Approximate values from a learned model (not calculations):

Calculations on BaYSn [P21/m, monoclinic] with ML-r²SCAN yield a resistivity at 300 K of 156 μΩ cm.
Calculations on fcc Pb(110)/orthorhombic ScAlO3(110) with ML-r2SCAN+rVV10 with HSE06 band edges (remark: this method failed a lab check) yield an electron barrier of 2.6 eV.
With ML-r²SCAN, we obtain for Ba2HgSe2 [Pbam, orthorhombic] (remark: without LO-TO splitting) a highest zone-center phonon of 151 cm-1.
With ML-r²SCAN, we obtain for Sm2In3Sn3 [Fm-3m, cubic] a mean linear thermal expansion at 300 K of 18 ppm/K.
With ML-r2SCAN+rVV10, we obtain for Rb3Pu2Bi8 [P-1, triclinic] an estimated band gap of 0.0 eV.
With ML-r2SCAN with HSE06's shift, we obtain for amorphous Si51Te30Ti19 (remark: a learned potential made the glass; this method failed a lab check) an estimated Tauc gap of 1.3 eV.
With ML-HSE, we obtain for Mg2P2O7 [P21/c] an electronic permittivity of 2.5.
Calculations on rhombohedral KLaTe2(10-11) with a cubic YPd3(110) overlayer with ML-r2SCAN+rVV10 (remark: this method failed a lab check) yield a work of separation of 1.4 J/m².
Calculations on SrAl2O4 [Pnma] with ML-HSE yield an electronic permittivity of 3.3.
Calculations on C8H16N6S2 [C2/c, monoclinic] with ML-r2SCAN+rVV10 yield an estimated band gap of 3.6 eV.
Calculations on MgZnSb4 [F222, orthorhombic] with ML-r²SCAN yield a shear modulus of 18 GPa.
With ML-r²SCAN, we obtain for ZnH2 [I-42d] (temperature: 300) a mean lattice thermal conductivity with one isotope of each element at 300 K by the Boltzmann equation in r2SCAN of 6 W/(m K).
Calculations on Ge2SbPt3Pb [Cmcm, orthorhombic] with ML-r²SCAN yield a formation energy of -0.4 eV/atom.
With ML-r2SCAN+rVV10, we obtain for C4H14Br4O2Pb [P-1, triclinic] a formation energy of -0.5 eV/atom.
Calculations on phosphorus on the nitrogen site in C3N4 [Fd-3m, cubic] with ML-HSE (remark: further charges may be stable) yield a transition level above valence band (+1/0) of 1.3 eV.
With ML-r2SCAN+U, we obtain for Cs2Li3V20O50 [P1, triclinic] a shear modulus of 23 GPa.
With ML-r²SCAN, we obtain for amorphous Ga2O3-SiO2-P2O5 (29.9 mol% Ga2O3 and 16.1 mol% P2O5, balance SiO2) (remark: a learned potential made the glass) a static dielectric constant of 5.7.
Calculations on amorphous B0.54H0.46 (mass density 2.110 g cm⁻³) with ML-r2SCAN+rVV10 (remark: a learned potential made the glass) yield a Young's modulus of 258 GPa.
With ML-r²SCAN, we obtain for Ba3CaO4 [Cmmm, orthorhombic] an electron effective mass of 0.6 m_e.
Calculations on amorphous Ga0.58Sn0.26In0.16O1.63 with ML-r²SCAN (remark: a learned potential made the glass) yield a static dielectric constant of 13.
With ML-r2SCAN+rVV10 with HSE06 band edges, we obtain for orthorhombic TaVO5(100) on top of antifluorite Na2Te(110) a valence offset (film less substrate) of -3.1 eV.
Calculations on a Nb3Sb/InGaAs2(001) stack with ML-r2SCAN with HSE06 band edges (remark: this method failed a lab check) yield an electron barrier of 0.0 eV.
With ML-r2SCAN+rVV10, we obtain for tetragonal Dy2O2Te(103) with a trigonal TiTe2(0001) overlayer (remark: this method failed a lab check) a work of separation of 0.5 J/m².
Calculations on SeS2 [P31m, trigonal] with ML-HSE yield a static dielectric constant of 9.